Machine-learning estimates for known or invented materials (not first-principles results)

When 92.7TiO2–4.2Nb2O5–3.1SiO2 glass (mol%) is calculated with ML-r2SCAN+rVV10 (remark: a learned potential made the glass), the ΔE_form is -3.24 eV/atom.
When Ir(001) on YOF(0001) is calculated with ML-r2SCAN+rVV10 with HSE06 band edges, the electron Schottky barrier is 4.03 eV.
When Cs4RbBr5 (Immm) is calculated with ML-r2SCAN+rVV10, the predicted band gap is 4.84 eV.
When the interface of KTa0.5Nb0.5O3 with Sr0.5Ca0.5Zr0.75Ti0.25O3 grown on Ba0.5Pb0.5Hf0.75Sn0.25O3(001) is calculated with an ML model of a dielectric-dependent hybrid+SOC (remark: this method failed a lab check), the CBO (Sr0.5Ca0.5Zr0.75Ti0.25O3 − KTa0.5Nb0.5O3) is 1.14 eV.